According to ML-DFT-r2SCAN, CaLaTaO4F2 (P-1) has a distance to the next valence band of 0.04 eV.

At the ML-r2SCAN+rVV10 level, ordered Cs0.5Rb0.5Cl3 (P2/m) shows a distance to the next valence band of 0.01 eV.

At the ML-r2SCAN+rVV10 level, KLaGeSe4 (P21) shows a distance to the next valence band of 0.09 eV.

According to ML-DFT-r2SCAN, TiAlVGa2O9 (P42nm) has a distance to the next valence band of 0.31 eV.